GaScN$_{2}$ (Pmc2$_{1}$) by ML-r2SCAN meta-GGA -> Debye temperature from the mean lattice vibrational frequency 753 K
Na2KRh(CN)6 (P21/c) by ML-r2SCAN meta-GGA -> Debye temperature from the mean lattice vibrational frequency 968 K